Output of a DFT surrogate for materials that may not exist (not simulated directly)

Within ML-r2SCAN, Ga₂ZnSiO₆ (P2₁/c) is found to have a formation energy of -2.23 eV/atom.

Within an ML model of a dielectric-dependent hybrid+SOC, the interface of CaSnO₃ with SrGeO₃, (001) orientation, at the in-plane lattice constant of LaInO₃ (remark: this method failed a lab check) is found to have a hole barrier from the first layer into the second of -0.88 eV.

Within ML-r2SCAN+rVV10, amorphous Sn–Te (24 at.% Sn and 76 at.% Te) (remark: a learned potential made the glass) is found to have a density of 5.95 g/cm³.

Within ML-r2SCAN, the (0001) AmF₃ surface (P3̄c1) is found to have an ionization potential of 5.97 eV.

Zn₂Ti₈MgCN₄ (P4/m) was studied in ML-r2SCAN, where its resistivity at 300 K equals 54 μΩ cm.

Within ML-r2SCAN, Rh₇Co₇Nd₂C₂ (C2) is found to have a formation energy of -0.16 eV/atom.

Ge2SeS (Pm) was studied in ML-r2SCAN, where its hole mass equals 0.35 m_e.

Within ML-r2SCAN, amorphous YNH (atomic ratio Y:N:H = 60:30:10, density 2.403 g/cm³) (remark: a learned potential made the glass) is found to have a static dielectric constant of 16.2.

Within ML-r2SCAN, MgZr2SnN4 (I-42m) (at 300 K) is found to have an isotopically pure lattice thermal conductivity of 9.8 W/(m K).

amorphous Si82Mg18 oxynitride with 77% N was studied in ML-r2SCAN+rVV10 (remark: a learned potential made the glass), where its formation energy equals -1.50 eV/atom.

Within an ML model of a learned potential, amorphous Ge–Sb–Te (30 at.% Ge, 26 at.% Sb and 44 at.% Te) is found to have a density of 5.73 g/cm³.

Within ML-PBEsol, NbYGe (Pbam) is found to have a resistivity at 300 K of 58 μΩ cm.